A fitted model's guesses for possibly hypothetical materials (not first-principles results):

[ML-DFT-r2SCAN] TiCu2Al deposited on 3C-SiC (001): interface energy = 1.86 J m⁻²
[ML-DFT-r2SCAN] amorphous SiO2/HfO2 with a mixed-oxide dipole layer (50% La, 50% Lu) (remark: a learned potential made the glass; this method failed a lab check; the HfO2 is largely crystalline): ΔVT = -0.449 V